Mg3HgS4 (I-42m, no. 121) by ML-r2SCAN+rVV10 => effective hole mass 1.49 m0
TlBSeS (I212121, no. 24) by ML-r²SCAN => effective hole mass 0.85 m0